Approximate values from a learned model.

| Crystal | Symmetry | Theory | Static ε_r |
|---|---|---|---|
| HfGePtO6 | Cc | ML-DFT-r2SCAN | 15.3 |
| Na2Si3O7 | P-42_1m, tetragonal | ML-DFT-HSE06 | 5.90 |
| ZnInAsS | R3m, rhombohedral | ML-r2SCAN and r2SCAN+rVV10 | 12.3 |
| Ti4V5GeP6O36 | P312, trigonal | ML-r2SCAN+U and HSE06 | 17.1 |
| Br2TeS2 | P-3m1 | ML-r2SCAN and r2SCAN+rVV10 | 28.5 |
| B10F12 | I4_1/a, tetragonal | ML-r2SCAN and r2SCAN+rVV10 | 3.62 |
| NaMgBO3 | C2/c, monoclinic | ML-DFT-r2SCAN | 7.4 |
| Ga3BN4 | P2_1/c, monoclinic | ML-DFT-r2SCAN | 11.0 |
| Cs3BiO3 | P213 | ML-DFT-r2SCAN | 8.7 |
| Rb2Li2PdO4 | C2/m | ML-DFT-r2SCAN | 10.0 |
| cobalt gallium selenide CoGaSe | Pbca, orthorhombic | ML-DFT-r2SCAN | 34.4 |
| Er2Ag2GeW4S16O2 | R3, rhombohedral | ML-DFT-HSE06 | 8.6 |